Values estimated by a neural network for known or invented materials (not calculations)

compound	space group	system	functional	remark	result
Sc12NbC7	C2/m	-	ML-r²SCAN, quasi-harmonic to first order	-	mean linear thermal expansion coefficient at 300 K from r2SCAN 7.0 ppm/°C
YIr2PdB	P4/mmm	-	ML-r2SCAN meta-GGA	-	ħω_p 2.15 eV
InGaP2(110)/Ta5Si3 interface	-	-	ML-r²SCAN with HSE06 band edges	this method failed a lab check	electron injection barrier 0.77 eV
Tl7AuI7Br6Cl	P-1	-	ML-HSE06 hybrid DFT	-	predicted VBM–CBM gap 1.18 eV
WC(11-20) (P-6m2) contact on La2Si2O7(001) (P2_1/c)	-	-	ML-r²SCAN+rVV10 with HSE06 band edges	this method failed a lab check	electron injection barrier 2.99 eV
amorphous Al69Si22La9 oxide	-	-	an ML model of a learned potential	-	volumetric mass density 3.16 g cm⁻³
CdIn2GeP4(132)	I-4	from the bulk band edges	ML-HSE06 hybrid DFT	-	ionization potential 5.53 eV
PbCdF6(0001)	R-3	-	ML-r2SCAN meta-GGA	-	ionization potential 9.84 eV
Sr2AlSbTe5	Cmc2_1	As-on-Te substitution (As_Te)	ML-r²SCAN with HSE06 band edges	further charges may be stable	acceptor ionization energy (1−/0) 0.09 eV
Ba3ZnO4	R-3c	(11-20) surface	ML-r2SCAN meta-GGA	-	ionization potential 2.95 eV
Y2ScBiTe6	C2/m	-	ML-r2SCAN meta-GGA	-	optical dielectric constant calculated with r2SCAN 10.0
GaPTeSe3	P-1	-	ML-r²SCAN+rVV10	-	valence-band hole effective mass 1.00 m_e